# ML estimates for real and hypothetical materials (not first-principles results)

ML-r2SCAN+U run on BaMn(PO4)2 in C2/m finished: stiffness coefficient c12 = 42 GPa
ML-r2SCAN+rVV10 run on C6H4AgN5 in P-1 finished: stiffness coefficient c33 = 39 GPa
ML-r2SCAN with HSE06 band edges run on La2Ni3 on 6H-SiC(0001) (remark: this method failed a lab check) finished: p-type SBH = 1.92 eV
ML-r2SCAN run on Ca2ZrSnIr3 in P-3m1 finished: ε_2^inter(0.75 eV) = 33.7
ML-r2SCAN+U+rVV10 run on CoMo2Cl10 in Cc finished: estimated ∂E_g/∂(ln V) = 0.69 eV
ML-r2SCAN+U run on LiMn4Ni8O16 in R-3, (21-34) slab finished: occupied surface-state energy relative to the VBM = 0.318 eV
ML-HSE06+D3 run on MgHgMnZnTe4 in I-4 finished: cell volume per atom = 30.6 Å3/atom
ML-r2SCAN run on Nb3Ir4Zn in P4/mmm finished: Young modulus = 267 GPa